1. HfZr5Mg4 [No. 123]: ML-r2SCAN meta-GGA bandgap calculated with spin–orbit coupling (SOC) 0.00 eV